A fitted model's guesses for real and hypothetical materials

ML-RPBE run on Ni3Al3Si4 (space group Im-3m), (111) surface finished: CO adsorption energy (RPBE) = -0.86 eV
ML-RPBE run on CuSbP (space group Pnma), (101) surface finished: ΔE_C (RPBE) = 3.61 eV
an ML model of the study of adsorption in HSE06+D4 (starting from r2SCAN's structures) run on ZrO(C2O4) (space group P4/nmm), (101) surface finished: energy of adsorption of OH from the D4-corrected HSE06 hybrid functional = 1.51 eV
an ML model of the study of adsorption in HSE06+D4 (starting from r2SCAN's structures) run on Mg2Ni5Sn (space group Pbam), (201) surface finished: energy of adsorption of CO from the D4-corrected HSE06 hybrid functional = -2.45 eV
an ML model of the study of adsorption in HSE06 (starting from r2SCAN's structures) run on Ga3Sc6N4 (space group P-6m2), (0001) surface finished: HSE06 adsorption energy of CO = -0.81 eV
an ML model of the study of adsorption in HSE06+D4 (starting from r2SCAN's structures) run on VSn2 (space group P6422), (11-21) surface finished: H* adsorption energy ΔE_ads (hybrid DFT, HSE06+D4) = -0.35 eV
ML-DFT-r2SCAN run on Bi4Se3O (space group Cmmm), (110) surface finished: N adsorption energy (r2SCAN) = 1.31 eV
ML-RPBE run on fcc Ru, (211) surface finished: ΔE_O (RPBE) = -0.23 eV
ML-RPBE run on Mo15Co19 (space group P63/m), (10-10) surface finished: CO adsorption energy (RPBE) = -1.89 eV
ML-RPBE run on WCr4N4 (space group I4/m), (110) surface finished: CO adsorption energy (RPBE) = -1.44 eV
an ML model of the study of adsorption in HSE06+D4 (starting from r2SCAN's structures) run on Ir5As (space group P4/mmm), (113) surface finished: S* adsorption energy ΔE_ads (hybrid DFT, HSE06+D4) = -2.13 eV
ML-RPBE run on Sr3PtIn3 (space group P3m1), (11-21) surface finished: OH adsorption energy (RPBE) = -1.56 eV
an ML model of the study of adsorption in HSE06 (starting from r2SCAN's structures) run on Hf2In3C4 (space group P63/mmc), (0001) surface finished: chlorine adsorption energy calculated with the HSE06 hybrid functional = -0.86 eV
ML-RPBE run on Al3SiCN3 (space group Pmn21), (120) surface finished: ΔE_H (RPBE) = -0.65 eV
ML-RPBE run on Cu5Au3Ge (space group P4/nmm), (001) surface finished: ΔE_N (RPBE) = 2.14 eV
an ML model of the study of adsorption in HSE06 (starting from r2SCAN's structures) run on Bi3TeS6 (space group P21/m), (20-1) surface finished: HSE06 adsorption energy of CH3 = 0.63 eV
an ML model of the study of adsorption in HSE06 (starting from r2SCAN's structures) run on Te4Zn3V8 (space group I-42m), (110) surface finished: hydrogen adsorption energy calculated with the HSE06 hybrid functional = -0.67 eV
an ML model of the study of adsorption in HSE06 (starting from r2SCAN's structures) run on Sr2C2O (space group Pnma), (001) surface finished: hydrogen adsorption energy calculated with the HSE06 hybrid functional = 0.33 eV
ML-BEEF-vdW, on RPBE's structures run on BaMg5Sn2 (space group Immm), (121) surface finished: O adsorption energy (BEEF-vdW) = -2.07 eV
ML-DFT-r2SCAN run on Na2Mg7 (space group P-3m1), (10-10) surface finished: F adsorption energy (r2SCAN) = -2.46 eV
ML-DFT-r2SCAN run on Nb7Sn3C2 (space group I4/mmm), (001) surface finished: r²SCAN adsorption energy of CO = -0.73 eV
an ML model of the study of adsorption in HSE06 (starting from r2SCAN's structures) run on CaCo3Ni2 (space group P6/mmm), (10-10) surface finished: hydrogen adsorption energy calculated with the HSE06 hybrid functional = -0.81 eV
ML-RPBE run on Y4Sb3O (space group I-42d), (110) surface finished: ΔE_N (RPBE) = -1.17 eV
an ML model of the study of adsorption in HSE06 (starting from r2SCAN's structures) run on V2GeN (space group P63/mmc), (0001) surface finished: nitrogen adsorption energy calculated with the HSE06 hybrid functional = -1.94 eV